Estimates, from a fitted model

For each compound: ML-estimated band gap [eV]; ML-estimated heat of formation [eV/atom]; ML-estimated Debye temperature [K]
CsZrAgSe3 is 1.13 -1.24 171
Sn0.5Co0.5O2 is 1.64 -1.42 543
RbGdGeS4 (space group P2_12_12_1) is 3.36 -1.47 214
Cs2I2O4Sn is 2.96 -1.53 152
EuCl1.8Br0.2O6 is 3.71 -1.00 238
O4H19Cs19Hg7N4Se19 is 1.81 -0.74 123
Li2Zn3Si2S8 is 3.90 -1.10 345
YFeTeO6 is 2.27 -2.20 492
Sr2V2ZnO8 is 3.31 -2.75 388
Ir2SeI2O11 is 2.35 -0.61 236
BaBr1.98F0.02 is 6.61 -2.65 174
Zn2MgMoO6 is 3.19 -2.15 450
NaBi3(ClO2)2 is 3.14 -1.47 215
Mn13Sn8As22Ge6 is 0.52 -0.22 263
CoOSSr is 1.38 -1.85 306
Zn2GeS4 is 3.12 -0.79 317
Tl4PbCl6 is 3.25 -1.10 124
BaAl12O19 is 7.40 -3.48 760
Rb2Te4Hg3 is 1.59 -0.57 116
MgSnSb2 is 0.69 -0.21 218
NaCl0.85Br0.15 is 7.78 -2.09 292
Ca3Dy2As4S16 is 2.29 -1.07 260
IrAs1.8P0.2 is 1.02 -0.51 401
Bi2Te3Se12 is 0.89 -0.09 161
BGe0.06N0.94 is 4.44 -1.24 1053
Fe2Ni0.04Zn0.96O4 (space group Fd-3m) is 1.90 -1.75 543
Ba2MnS5 is 1.86 -1.55 240
potassium metagermanate is 4.83 -2.08 333
RbIr(CuO2)2 is 0.81 -0.98 267
Au0.99Cu0.01S is 1.04 -0.03 141
Ba0.04Ca0.96Se is 4.05 -2.31 315
DyHg2Cl7 is 4.19 -1.47 132